Within ML-r2SCAN, amorphous Si0.53Mg0.47O0.93N0.4 (remark: a learned potential made the glass) is found to have a ΔE_f of -2.33 eV per atom.

Within ML-r2SCAN, amorphous Al40Si35Ta25 oxide (remark: a learned potential made the glass) is found to have a ΔE_f of -2.98 eV per atom.

amorphous (SiO2)0.765(La2O3)0.191(Ta2O5)0.043 was studied in ML-r2SCAN (remark: a learned potential made the glass), where its ΔE_f equals -3.18 eV per atom.

Within ML-r2SCAN, amorphous Sr69Si31 oxynitride with 27% N (remark: a learned potential made the glass) is found to have a ΔE_f of -2.48 eV per atom.